Output of a DFT surrogate for real and hypothetical materials (not first-principles results).

Calculations on Ba4Mg5Sn4Rh2 (R-3m, #166) with ML-HSE06 yield an estimated band-gap energy of 0.0 eV.

Calculations on the interface of NaNbO3 with BaxSr1−xTiO3 (x = 0.5) on KTa0.5Sb0.5O3(001) with an ML model of a dielectric-dependent hybrid + SOC (remark: this method failed a lab check) yield an electron barrier from NaNbO3 into Ba0.5Sr0.5TiO3 of 0.2 eV.

With ML-HSE06, on the structure from r2SCAN, we obtain for La6Y4O15 (P-3m1, #164) an ε_∞ of 3.9.

With ML-r2SCAN, we obtain for Mg6Ta2In2NiO14 (Pna21) an ε_∞ of 4.3.

With ML-HSE06, we obtain for Sr2NiHfO6 (Fm-3m, #225) an estimated band-gap energy of 2.3 eV.

With ML-r2SCAN, we obtain for Ag alloyed with Bi (T = 650 K) a free energy of solute segregation to grain boundaries of -0.3 eV.

Calculations on non-crystalline SiO2-ZnO-Lu2O3-La2O3 (molar ratio 48.1:28.4:13.6:9.9) with ML-r2SCAN+rVV10 (remark: a learned potential made the glass) yield a Young's modulus of 85 GPa.

Calculations on MgScMn8Co3Pt3 (P4mm) with ML-r2SCAN yield an incompressibility of 125 GPa.

Calculations on non-crystalline HfO2-SrO-Sc2O3 (molar ratio 47.1:37.9:14.9) with ML-r2SCAN+rVV10 (remark: a learned potential made the glass) yield a mass density of 6.3 g/cm^3.

Calculations on Lu3BiB4O12 (Fm-3m) with ML-r2SCAN yield a CBM effective mass of 1.5 mₑ.

With ML-r2SCAN+rVV10 with HSE06 band edges, we obtain for orthorhombic BaNb2O6(021) covered by tetragonal BaWO4(001) a hole barrier from BaWO4 into BaNb2O6 of -0.6 eV.

With ML-HSE06 + SOC, we obtain for Zn0.6875Mg0.3125Se/In0.375Ga0.625As0.5625P0.4375 on In0.3125Ga0.6875As(001) (remark: this method failed a lab check) a hole barrier from Zn0.6875Mg0.3125Se into In0.375Ga0.625As0.5625P0.4375 of -1.0 eV.